1. SnTbO(AsO$_4$) (space group P$\bar{1}$), (011) surface plane, from the bulk band edges: ML-r2SCAN+U (remark: 4f levels left out) ionization energy 6.0 eV